Estimates for ideal, clean interfaces

## film of rhombohedral MoB2(10-14) on rhombohedral Ni3S2(21-31)
ML-predicted r2SCAN+rVV10 results
work per unit area to separate the interface into two free surfaces: 2.02 J/m^2

## film of cubic ZnGa2O4(100) on tetragonal CdGeAs2(100)
ML-predicted r2SCAN+rVV10 results
work per unit area to separate the interface into two free surfaces: 1.43 J/m^2

## Fm-3m AcH2(111) on Cmcm SnSe(010)
ML-predicted r2SCAN+rVV10 results
remark: this method failed a lab check: work of separation
work per unit area to separate the interface into two free surfaces: 0.83 J/m^2

## film of rhombohedral GeSb2Te4(0001) on trigonal SrMg2As2(0001)
ML-predicted r2SCAN+rVV10 results
work per unit area to separate the interface into two free surfaces: 0.54 J/m^2